Output of a DFT surrogate (not simulated directly):

crystal  symmetry  system  functional  remark  result
VTe2/1L-ZrNCl contact  -  -  ML-r²SCAN+rVV10  -  rigid work of separation 0.24 J/m^2
non-crystalline Al2O3-ZrO2-HfO2-SiO2 (molar ratio 63.9:16.4:13.1:6.6)  -  -  ML-r²SCAN+rVV10  a learned potential made the glass  formation energy relative to the pure elements -3.31 eV/atom
Zn4Pt3Au  No. 166  (0001) facet  ML-DFT-r2SCAN  -  surface energy per unit area 1.08 J/m^2
YAl3Bi2W3O18  No. 2  at 300 K  ML-DFT-r2SCAN  -  κ_lat without phonon-isotope scattering 2.88 W m⁻¹ K⁻¹
SrZr0.25Ge0.75O3/Sr0.5Pb0.5TiO3 heterostructure, pseudomorphic on KTaO3(001)  -  -  an ML model of a dielectric-dependent hybrid + spin-orbit coupling  this method failed a lab check  barrier height for electrons going from the first layer to the second layer -0.88 eV
LaTh2Sc2Zn17Ag4  No. 26  -  ML-DFT-r2SCAN  -  unscreened plasma frequency 2.94 eV
Cd3BeS4  No. 215  (100) facet, from the bulk band edges  ML-DFT-HSE06  -  IP 6.11 eV
CePa4P6W9O49  No. 166  -  ML-r²SCAN+U  -  unscreened plasma frequency 0.73 eV
ZrSiTe/1L-ZrSe2 contact  -  -  ML-r²SCAN+rVV10 with HSE06 band edges  this method failed a lab check  electron barrier height 0.28 eV
V3Sn (111)/RuP2 (010) contact  -  -  ML-r²SCAN+rVV10 with HSE06 band edges  this method failed a lab check  electron barrier height -0.05 eV
amorphous W73Si18Ti9 oxide  -  -  ML-r²SCAN+rVV10  a learned potential made the glass  formation energy relative to the pure elements -2.39 eV/atom
KTlSbF6  No. 7  -  ML-DFT-r2SCAN  -  bulk modulus 20.2 GPa
CsH2PO4  No. 4  -  ML-DFT-r2SCAN  -  direction-averaged phonon thermal conductivity of the isotopically pure crystal at 300 K from the Boltzmann transport equation with r2SCAN 0.82 W m⁻¹ K⁻¹
Zr2TaC3  C2/m  -  ML-DFT-r2SCAN  -  bulk modulus 268 GPa
Li2MgSi  No. 215  Al_Mg  ML-DD-RSH-CAM  further charges may be stable  (+/0) thermodynamic transition level above the valence band edge 0.41 eV
MnSn2SbHf5  No. 36  -  ML-r²SCAN+rVV10  -  formation enthalpy -0.40 eV/atom
Bi2Ti2O7  No. 12  Nb_Ti  ML-DFT-HSE06  further charges may be stable  (0/−) thermodynamic transition level above the valence band edge 3.51 eV
monoclinic BiVO4 (010) with a PtO2 (010) overlayer  -  -  ML-r²SCAN+rVV10 with HSE06 band edges  -  barrier height for holes going from the film to the substrate 0.59 eV
WMoS4  No. 187  F_S  ML-r²SCAN+rVV10 with HSE06 band edges  further charges may be stable  (+/0) thermodynamic transition level above the valence band edge 0.50 eV
Ru3MnO8  No. 71  (Mn_Ru + Ru_Mn) defect complex, charge: 0  ML-DFT-r2SCAN  -  close anti-site pair energy -0.11 eV
bilayer PdHO  -  -  ML-r²SCAN+rVV10  this method failed a lab check  work of adhesion (W_ad) 0.662 J/m^2
NaAuF4  No. 15  O_F  ML-r²SCAN with HSE06 band edges  further charges may be stable  (+/0) thermodynamic transition level above the valence band edge 0.82 eV
Li2V2Si5O13  No. 2  -  ML-r²SCAN+U  -  electron effective mass m* 0.56 m_0
Ti3SiC2 in contact with H-terminated diamond (111)  -  -  ML-DFT-r2SCAN  -  interface energy per unit area -0.32 J/m^2